Estimates for ideal, clean interfaces

{"formula": "Co2Si(100) (Pnma)/YbPd(110) (Pm-3m)", "xc": "ML-r2SCAN+rVV10", "ideal work of separation [J/m^2]": 2.8}
{"formula": "AlSb(110) (F-43m)/CuAlS2(110) (I-42d)", "xc": "ML-r2SCAN+rVV10", "ideal work of separation [J/m^2]": 0.6}